Every entry in this file is a machine-learned estimate of what the listed functional would return, not a calculated or measured result. Some random noise has been added.

Property: minimum segregation energy (interface minus semiconductor interior, at the most favourable site); system: N on the Si sublattice where alpha-FeSi2 meets Si(001) (remark: an idealized interface); estimated r2SCAN value: about -1.0 eV.
Estimated r2SCAN predicts the best-site segregation energy (interface minus semiconductor interior) for the B interstitial at the junction of Ni2B and Si(001) (remark: an idealized interface) to be about -3.16 eV.
Turning to the Sc_i defect at the interface of YPb2 on Si(111) (remark: an idealized interface), the estimated r2SCAN interface segregation energy amounts to -2.1 eV.
For Zr at an interstitial site in the interfacial region of Y2Au/SiGe(001) (remark: an idealized interface), the segregation energy (best interface site versus semiconductor bulk, negative values favour pile-up) expected from estimated r2SCAN is -1.7 eV.
The estimated r2SCAN value of the dopant segregation energy (best interface site relative to the semiconductor interior, negative if the interface is preferred) for a single Zn interstitial at the Y3Ge5/Si(111) interface (remark: an idealized interface) is -0.8 eV.
The segregation energy (energy change on moving the dopant from inside the semiconductor to its most stable interface site) obtained with estimated r2SCAN for one P atom in place of a host Ge atom at the interface of Ge(111) with an overlayer of Mo3Ge (remark: an idealized interface) is -2.04 eV.
The value we adopt for the estimated r2SCAN energy of segregation (dopant at the optimal interface site minus dopant in the semiconductor) of Sb on the Ge sublattice at the interface of Ge(001) with an overlayer of amorphous Al2Si2O7 (remark: an idealized interface; a learned potential made the glass) is -1.1 eV.
